# Output of a DFT surrogate for possibly hypothetical materials (not first-principles results)

When ScPt3 on AlGaN2(000-1) is calculated with ML-r²SCAN with HSE06 band edges (remark: this method failed a lab check), the electron barrier is 1.76 eV.
When the interface between Nb3Ga2 and CdTe(001) is calculated with ML-r²SCAN with HSE06 band edges (remark: this method failed a lab check), the electron barrier is 0.50 eV.